Estimates from a network trained on simulations for possibly hypothetical materials:

ML-r²SCAN predicts that Ba2Au4PC3 (P-4m2, #115) has a rms Fermi velocity of 5.46 ×10⁵ m/s.
ML-r2SCAN+rVV10 gives AgHgAsSe2 (C2221) an electron density of states mass of 0.55 m_e.
ML-r²SCAN gives the scandium zinc carbide Sc3ZnC (Cmmm, #65) a least unscreened plasma energy over polarisations of 1.44 eV.
ML-r²SCAN predicts that VPtZn intermetallic (P63/mmc, #194) has a sunlight absorbed by an opaque piece of 37.8 %.
ML-r²SCAN gives Sc3Ir2Ge4 (C2/m) a mean interband ε2 from 800 to 2500 nm of 29.7.
ML-HSE06 predicts that HoBi2O4F (P4/mmm) has an electronic polarisability of 16.1 Å³ per formula unit.
ML-r²SCAN predicts that the (110) surface of Co8N (Fm-3m) has a tensile surface stress averaged over directions of 1.84 N/m.
ML-HSE06 gives interstitial S in Mg3ZnS4 (P-43m) (remark: further charges may be stable) a transition level below conduction band (+1/0) of 3.54 eV.
ML-r²SCAN gives the lithium magnesium ruthenium hydride LiMg2RuH7 (P63/mmc, #194) an elastic constant (C33) of 114 GPa.
ML-r²SCAN predicts that LiBe2GaSe4 (I-42m) has a density of 4.25 g/cm³.
ML-r2SCAN+U gives LuV3(PO4)4 (C2/m, #12) a gap slope with pressure of -4 meV/GPa.
ML-r²SCAN predicts that Fr2ZnSn intermetallic (Cmcm, #63) has a distance to the next conduction band of 0.28 eV.